We used a machine-learned model to estimate what the named method would give for every value below; these are not calculations or measurements. Some random noise has been added.

In this work, the work of separation after relaxation for an overlayer of Bi(0001) on GaN(10-10) with 2.3 zirconium atoms per square nanometre at the buried interface (remark: this method failed its lab check) at the ML-estimated r2SCAN+rVV10 level is 1.5 J/m2.
Property: relaxed work of separation; system: Ir(111) on baddeleyite-type ZrO2(-111) with zirconium at an areal density of 6.8 nm^-2 where the two meet (remark: not checked against measurements); ML-estimated DFT (r2SCAN) value: 1.8 J/m2.
The table lists the ML-estimated DFT (r2SCAN) work of separation (relaxed, with the impurity staying on whichever surface gives the lower energy) for the Ag(111)/B-terminated VB2(0001) junction incorporating 5.6e14 atoms/cm² of fluorine (remark: not checked against measurements) as 0.48 J/m2.
The ML-estimated DFT (r2SCAN) prediction for the work of separation (relaxed separated slabs minus the joined interface, per unit area, with the impurity on its preferred side) of the interface between Cr(110) and N-terminated tungsten carbide-type TaN(0001) containing 4.0e14 atoms/cm² of nitrogen (remark: not checked against measurements) is 3.1 J/m2.
The entry for a layer of Al3Sc(111) on a substrate of Al-terminated V2AlC(0001) with 9.6e14 atoms/cm² of nitrogen sandwiched between them (remark: this method has passed no lab check, and failed one on pairs that react) records the ML-estimated r2SCAN+rVV10 separation energy per unit area (after relaxation, impurity kept on the side that minimizes the energy) as about 2.0 J/m2.
Using ML-estimated r2SCAN+rVV10, we find that the interfacial work of separation for the Au(001)/RuSi(110) junction incorporating sulfur at a dose of 9.8e14 cm^-2 (remark: this method has passed no lab check, and failed one on pairs that react) is 0.8 J/m2.
Within the ML-estimated r2SCAN+rVV10 approximation, the impurity-modified work of separation for the Mo(110)/NaCl(110) interface after the addition of carbon at an areal density of 9.1 nm^-2 (remark: this method failed a lab check: a work of adhesion's change between two substrates) takes the value 0.36 J/m2.
Estimated work of separation (relaxed, with the impurity staying on whichever surface gives the lower energy) for the Au(001)-on-VN(110) interface carrying 11.3 atoms/nm² of manganese (remark: this method has passed no lab check, and failed one on pairs that react) (ML-estimated r2SCAN+rVV10): about 4.1 J/m2.
The ML-estimated r2SCAN+rVV10 functional places the relaxed separation energy per unit area for Pb(111) bonded to B-terminated TaB2(0001) with an amount of nitrogen equivalent to 1 ML in between (remark: this method has passed no lab check, and failed one on pairs that react) at 0.5 J/m2.
According to ML-estimated r2SCAN+rVV10, the relaxed work of separation (impurity left on the energetically preferred surface) for Ta(110) on SrF2(111) with chromium at 10.4 atoms per nm² where the two meet (remark: this method failed a lab check: a work of adhesion's change between two substrates) equals about 0.81 J/m2.
Within ML-estimated DFT (r2SCAN), the relaxed work of separation (impurity left on the energetically preferred surface) for the interface between Ru(0001) and LiTaO3(10-10) containing 6.4 atoms/nm² of fluorine (remark: not checked against measurements) comes to about 1.2 J/m2.
Applied to B-terminated TiB2(0001) covered first with an amount of titanium equivalent to 1/4 ML and then with Ir(111) (remark: this method has passed no lab check, and failed one on pairs that react), ML-estimated r2SCAN+rVV10 gives the interfacial work of separation (both surfaces relaxed, impurity retained by the one that binds it more strongly) as about 4.0 J/m2.
In the case of a film of Pb(111) on HfGeO4(112) with 2.3e14 atoms/cm² of nitrogen at the interface (remark: not checked against measurements), the relaxed work of separation (cost per unit area of detaching the film, with the impurity on the more favourable face) from ML-estimated DFT (r2SCAN) is 0.63 J/m2.
The relaxed adhesion energy (work per area to split the interface, minimized over which surface keeps the impurity) obtained with ML-estimated r2SCAN+rVV10 for an interface holding oxygen at a dose of 6.3e14 cm^-2 between Co(0001) and Pt-terminated PtCoO2(0001) (remark: this method has passed no lab check, and failed one on pairs that react) is 3.3 J/m2.
In this work, the interfacial work of separation (both surfaces relaxed, impurity retained by the one that binds it more strongly) for an interface holding sulfur at a coverage of 0.60 ML between Rh(111) and LaScO3(001) (remark: not checked against measurements) at the ML-estimated DFT (r2SCAN) level is 0.02 J/m2.
System: an interface holding fluorine at an areal density of 2.8 nm^-2 between Cu(111) and Ti-terminated TiB2(0001) (remark: this method has passed no lab check, and failed one on pairs that react); functional: ML-estimated r2SCAN+rVV10; relaxed separation work: 2.77 J/m2.
We consider an overlayer of TiN(001) on N-terminated Ta2N(-12-11) with 12.7 atoms/nm² of nitrogen at the buried interface (remark: not checked against measurements), for which the ML-estimated DFT (r2SCAN) separation energy per unit area (after relaxation, impurity kept on the side that minimizes the energy) is 0.2 J/m2.
